Machine-learning estimates.

We ran ML-r²SCAN on a-SiO2/(Li,Rb)Ox/a-HfO2 (Li:Rb = 50:50 in the interlayer) (remark: a learned potential made the glass; this method failed a lab check; the HfO2 is largely crystalline) and found that its Vt shift is -1.609 V.
We ran ML-r²SCAN on amorphous SiO2/HfO2 with an oxide layer of 75% Sr and 25% P (remark: a learned potential made the glass; this method failed a lab check; the HfO2 is largely crystalline) and found that its Vt shift is -0.944 V.
We ran ML-r²SCAN on a-SiO2/(Lu,Tc)Ox/a-HfO2 (Lu:Tc = 50:50 in the interlayer) (remark: a learned potential made the glass; this method failed a lab check; the HfO2 is largely crystalline) and found that its Vt shift is -0.193 V.
When a-SiO2/(Ga,Pb)Ox/a-HfO2 (Ga:Pb = 75:25 in the interlayer) is calculated with ML-r²SCAN (remark: a learned potential made the glass; this method failed a lab check; the HfO2 is largely crystalline), the Vt shift is -0.269 V.